# Learned estimates of DFT results for known or invented materials (not simulated directly)

crystal; space group; theory; reflectivity (650 nm) [%]
trigonal Ta₃V₂Nb₄ intermetallic; P3̄m1, #164; ML-r²SCAN; 55.8